{"compound": "Hf13Nb6Ge18O2", "space_group": "R-3m", "method": "ML-r2SCAN meta-GGA", "predicted band gap E_g [eV]": 0.00}
{"compound": "MgZnSe₂", "space_group": "P4̄m2", "method": "ML-r²SCAN+rVV10", "average linear thermal expansion coefficient at 300 K [10⁻⁶/K]": 6.2}
{"compound": "AgCrZrS₄", "space_group": "Imma", "system": "P on the S site (P_S), at the allowed chemical potentials that minimize its formation energy", "method": "ML-r²SCAN with HSE06 band edges", "remark": "further charges may be stable", "defect formation energy with E_F halfway between the VBM and CBM [eV]": 1.63}
{"compound": "a-Ga₀.₆₉Ge₀.₁₆Sb₀.₀₉S₀.₀₆", "method": "ML-r²SCAN+D3", "remark": "a learned potential made the glass", "predicted band gap E_g excluding band-tail states [eV]": 1.49}
{"compound": "Ag₂HgGeS₄", "space_group": "P3₁", "system": "Li on the Hg site (Li_Hg)", "method": "ML-HSE06 hybrid DFT", "remark": "further charges may be stable", "E(0/-) - E_VBM [eV]": 0.06}
{"compound": "Sr₃Ca₂O₅", "space_group": "Immm", "method": "ML-r2SCAN meta-GGA", "ΔH_f [eV per atom]": -3.03}
{"compound": "amorphous Si76Pt24 oxynitride with 50% N", "method": "ML-r²SCAN+rVV10", "remark": "a learned potential made the glass", "mass per unit volume [g/cm³]": 4.25}
{"compound": "a-Se₀.₈₂Ge₀.₁₃In₀.₀₅", "method": "ML-r²SCAN with HSE06's shift", "remark": "a learned potential made the glass; this method failed a lab check", "predicted E_g (Tauc) [eV]": 1.56}
{"compound": "BiScO₃/LaSc₀.₅Al₀.₅O₃ heterojunction on a (001) BaTiO₃ substrate", "method": "an ML model of a dielectric-dependent hybrid + SOC", "remark": "this method failed a lab check", "E_v(first layer) - E_v(second layer) [eV]": 0.92}
{"compound": "P-62m Pd2Si(10-10) on Pnma Nd2S3(101), fit 3", "method": "ML-r²SCAN+rVV10 with HSE06 band edges", "remark": "this method failed a lab check; 4f levels left out", "electron barrier height [eV]": 0.07}
{"compound": "CuNb3O8", "space_group": "P21/c", "method": "ML-r2SCAN meta-GGA", "effective mass of electrons [m₀]": 3.1}
{"compound": "a-Mg₀.₉Hf₀.₁O₁.₁/Si interface", "method": "ML-r²SCAN with hybrid band edges", "remark": "a learned potential made the glass; this method failed a lab check", "electron tunneling barrier [eV]": 1.41}
{"compound": "P-3m1 Ta2C(0001) on Pm-3m RbGeI3(100)", "method": "ML-r²SCAN+rVV10 with HSE06 band edges", "remark": "this method failed a lab check", "electron barrier height [eV]": 0.75}
{"compound": "Cu₅GaGe₅BO₁₈", "space_group": "P1", "method": "ML-r²SCAN+U, without spin-orbit coupling, averaged at 300 K, over all directions", "direction-averaged hole mass [m₀]": 11.6}
{"compound": "LaBO₂Se", "space_group": "Cmc2₁", "system": "N on the O site (N_O)", "method": "ML-r²SCAN with HSE06 band edges", "remark": "further charges may be stable", "E(0/-) - E_VBM [eV]": 0.32}
{"compound": "GaAs(110) [F4̄3m]/CaP(101̄0) [P6̄2m] stack", "method": "ML-r²SCAN+rVV10", "remark": "this method failed a lab check", "work of separation W_sep [J m⁻²]": 1.09}